Estimates, from a fitted model

Assume the ML-estimated band gap of Mg₀.₉₇Ca₀.₀₃F₂ is 12.54 eV.